Machine-learning estimates, not calculations

compound  method  remark  separation work [J m⁻²]
Fm-3m platinum(110) grown on Im-3m sodium(110)  ML-predicted r²SCAN+rVV10  -  2.24
Pnnm Pd2B(101) on P63/mmc TaS2(0001)  ML-predicted r²SCAN+rVV10  -  1.18
I4/mcm Zr2Si(001) on Pm-3m TiTc(100)  ML-predicted r²SCAN+rVV10  -  4.75
I4/mcm Cr5B3(001) on I4/mcm W2B(001)  ML-predicted r²SCAN+rVV10  -  7.65
Fm-3m zirconium dodecaboride (110) grown on Cmcm scandium monogermanide (001)  ML-predicted r²SCAN+rVV10  -  2.84
I41/amd MoB(001) on Fd-3m LuRh2(111)  ML-predicted r²SCAN+rVV10  -  4.77
P6_3/mmc Ta4AlC3(0001) grown on Fm-3m lithium iodide (110)  ML-predicted r²SCAN+rVV10  this method failed a lab check: work of separation  0.79
Fm-3m Li3Sb(110) on I4/mmm Sr2ZnN2(001)  ML-predicted r²SCAN+rVV10  -  0.68